Estimates for ideal, clean interfaces

| formula | method | remark | work of separation [J/m²] |
|---|---|---|---|
| Pm-3m TbMg(111) on Pnma GeS(100) | surrogate r2SCAN+rVV10 | this method failed a lab check: work of separation | 2.49 |
| Be (0001) on top of B-terminated VB$_2$ (0001) | surrogate r2SCAN+rVV10 | this method has passed no lab check, and failed one on pairs that react | 3.27 |
| cubic C (110) on SiO$_2$ (001) [I$\bar{4}$2d] | surrogate r2SCAN+rVV10 | - | 2.26 |
| Ti$_3$AlC (110) on PdGa (100) | surrogate r2SCAN+rVV10 | - | 3.48 |